Machine-learning estimates for materials that may not exist (not calculations):

We ran ML-DFT (r2SCAN) on rhombohedral Lu₂CSe (space group R3̄m) and found that its interband contribution to ε2 at 5 eV is 7.73. We ran ML-DFT (r2SCAN) on tetragonal Tb₉Sb₅O₅ (space group P4/n) and found that its interband contribution to ε2 at 5 eV is 7.84. When Sr8Ag3Au2 (space group Cmmm) is calculated with ML-DFT (r2SCAN), the interband contribution to ε2 at 5 eV is 3.05. When tetragonal ZrMnCuSi₂ (zirconium manganese copper silicide) (space group I4̄m2) is calculated with ML-DFT (r2SCAN), the interband contribution to ε2 at 5 eV is 10.6. When orthorhombic intermetallic TbPd₂Pt (space group Cmcm) is calculated with ML-DFT (r2SCAN), the interband contribution to ε2 at 5 eV is 8.7. We ran ML-DFT (r2SCAN) on Pd2PtAg6 (space group C2/m) and found that its interband contribution to ε2 at 5 eV is 4.33. When hexagonal intermetallic IrPdSn (space group P6̄2m) is calculated with ML-DFT (r2SCAN), the interband contribution to ε2 at 5 eV is 8.8. When Sn5CuAu6 (space group Immm) is calculated with ML-DFT (r2SCAN), the interband contribution to ε2 at 5 eV is 3.99.